Estimates from a network trained on simulations

ML-r2SCAN+rVV10 run on K2PtSe2 (Immm) finished: hole mass = 1.40 m_e
ML-r2SCAN+U run on Cu3Re2O10 (R-3m) finished: hole mass = 10.5 m_e
ML-r2SCAN+U run on Cr2 F16 In3 K1 Pb2 (Cm) finished: hole mass = 8.0 m_e
ML-r2SCAN run on CuSc2O4 (C2/c) finished: hole mass = 5.4 m_e